Machine-learning estimates, not calculations

compound & method & remark & work per unit area to separate the interface into two free surfaces [J m-2] \\
\hline
film of cubic Pt(111) on tetragonal BaTiO₃(100) & ML-r2SCAN+rVV10 & this method failed a lab check: work of separation & 1.5 \\